# Machine-learning estimates for real and hypothetical materials (not calculations)

[ML-DFT-r2SCAN] Na3 O4 Pt2 [Cmcm]: formation energy from the elements = -1.19 eV/atom
[ML-DFT-r2SCAN] BaHfAl10Ir12 [C2], (13-1) surface: WF = 4.27 eV
[ML-r2SCAN+rVV10 with HSE06 band edges] F-43m gallium nitride (110) with a P63/mmc osmium(10-10) overlayer (remark: this method failed a lab check): barrier height Φ_Bn = 1.05 eV
[ML-r2SCAN, quasi-harmonic to first order] Ac1 Fe1 O6 Te1 [P6322]: average linear CTE at 300 K (r2SCAN) = 4.7 ×10⁻⁶ K⁻¹
[ML-DFT-r2SCAN] As2 Co7 [P-3m1]: predicted band-gap energy = 0.00 eV
[ML-DFT-r2SCAN] BaLi2Te2 [Pnma], neutral Li vacancy, Li-rich: ΔE_f = 2.45 eV
[ML-HSE06 + SOC] Al0.0625Ga0.9375Sb/aluminum antimonide heterojunction, (001) orientation, at the in-plane lattice constant of InP (remark: this method failed a lab check): conduction-band offset (AlSb minus Al0.0625Ga0.9375Sb) = -0.07 eV
[ML-DFT-HSE06] Cd3 Na2 S1 Se6 Tm2 [Cm]: clamped-ion dielectric permittivity ε(∞) = 5.64
[ML-r2SCAN+rVV10 with HSE06 band edges] P21/c neodymium disulfide (100) with a Fm-3m copper(110) overlayer (remark: this method failed a lab check; 4f levels left out): barrier height Φ_Bn = -0.35 eV
[ML-DFT-r2SCAN] Ca1 Co3 In5 Y1 [P3m1]: predicted band-gap energy = 0.00 eV
[ML-DFT-r2SCAN] C16H18NO3P [P-1] (remark: without LO-TO splitting): top zone-centre optical mode = 3173 cm^-1
[ML-DFT-PBEsol] Pd25 Se8 Ti5(001) surface [I4/m]: WF = 4.98 eV
[ML-r2SCAN+rVV10] Fm-3m sodium chloride (100) covered by Fd-3m TiW(100) [bcc (100)] (remark: this method failed a lab check): work of separation W_sep = 0.54 J/m²
[ML-r2SCAN on a learned potential's paths] Ca1 Sc1 Sn1 [P4/nmm], migration of the Sn vacancy, path: the easiest: activation energy for migration = 1.73 eV
[ML-DFT-r2SCAN] Be3 Cd1 Ru1 S7 Zn1 [P1]: ε_s = 10.4
[ML-DFT-r2SCAN] Hf1 O6 Pb2 Re1 [C2/m]: shear modulus μ = 67 GPa